* InScAuAgO4 [R3m, rhombohedral], (02-21) facet: ML-r2SCAN+rVV10 IP 5.11 eV
* CrZrSb [I4/mmm], (103) surface: an ML model of the study of adsorption in HSE06 (starting from r2SCAN's structures) CH3 adsorption energy (HSE06) 0.03 eV
* amorphous Si36Se64: ML-r2SCAN meta-GGA (remark: a learned potential made the glass) static k value 5.97
* NbIn3Mg2O9 [Cm, monoclinic]: ML-HSE06 hybrid DFT predicted band gap 3.88 eV
* GaBaF5 [P212121, orthorhombic], substitutional O on the Ga site, in the growth limit that most favours this defect: ML-r2SCAN with HSE06 band edges (remark: further charges may be stable) energy of defect formation with the Fermi level at the gap centre 3.49 eV
* bilayer AgI: ML-r2SCAN+rVV10 (remark: this method failed a lab check) separation work 0.240 J/m^2
* BaSF [C2/m]: ML-r2SCAN0 total (electronic + ionic) dielectric constant 8.4
* HfMgY2O6 [P21/c, monoclinic], neutral O vacancy, O-rich conditions: ML-r2SCAN meta-GGA ΔE_f 7.12 eV